Estimates, from a fitted model

For AsNaTi, the room-temperature ML-estimated Young modulus is 80 gigapascals.